Estimates for ideal, clean interfaces

| Compound | Theory | Work of separation per unit area [J m-2] |
|---|---|---|
| I4/mcm CuAl2(101) on I41md TaP(101) | ML-predicted r2SCAN+rVV10 | 2.58 |